Every entry in this file is a machine-learned estimate of what the listed functional would return, not a calculated or measured result. Some random noise has been added.

Property: total cluster binding energy; system: a dopant-vacancy complex of composition MgN2V in diamond-cubic Ge (Fd-3m) (remark: all defects neutral); ML-predicted HSE06 hybrid DFT value: 4.9 eV.
Using ML-predicted HSE06 hybrid DFT, we find that the pairing energy (isolated defects minus complex) for neutral defects for the complex formed by a Co-on-Si substitution and interstitial Sc (Co_{Si}–Sc_{i}) in zinc-blende Si0.5Ge0.5 (alloy with ordered site occupancy) is about 2.4 eV.
The binding energy (positive if they attract) (between neutral defects) for a selenium–hafnium defect pair (Se_Si–Hf_i) in diamond cubic elemental silicon, according to ML-predicted HSE06 hybrid DFT, is 1.0 eV.
For the trap binding energy (last interstitial only, all species neutral, positive if trapped) for one Hf atom in an interstitial position bound to the dopant-decorated vacancy SeV in diamond cubic silicon (Fd3̄m, no. 227), the ML-predicted HSE06 hybrid DFT value is 3.08 eV.
ML-predicted HSE06 hybrid DFT stepwise interstitial binding energy for the complex formed when one Pt atom in an interstitial position joins a single SeV defect in diamond-cubic germanium (Fd-3m) (remark: all defects neutral): 3.3 eV.
Our ML-predicted HSE06 hybrid DFT estimate of the complex binding energy (positive means attraction) for neutral pair from neutral constituents for the Nᵢ–Coᵢ center in zinc-blende Si₀.₅Ge₀.₅ (an ordered alloy) is 1.64 eV.
The binding energy (positive if they attract) (between neutral defects) that ML-predicted HSE06 hybrid DFT assigns to Be on Si's site next to Na on Si's site in diamond cubic Si (Fd-3m) is 1.7 eV.
Next is the Sc–W complex (Sc_Si–W_i) in zinc-blende SiGe (F-43m, cubic, atomically ordered alloy), where ML-predicted HSE06 hybrid DFT puts the pairing energy (neutral defects, energy released on pairing) at 2.1 eV.
Within ML-predicted HSE06 hybrid DFT, the complex binding energy for neutral defects (positive = bound) for the Be–Fe complex (Be_Si–Fe_Ge) in zinc-blende Si0.5Ge0.5 (No. 216, ordered alloy) comes to about 0.4 eV.
